Compound; Method; Remark; Work of adhesion W_ad for rigid separation [J/m2]
amorphous ZrO2 covered by WMo, with 4.5 O/nm² at the interface; ML-DFT-r2SCAN; a learned potential made the glass; 3.27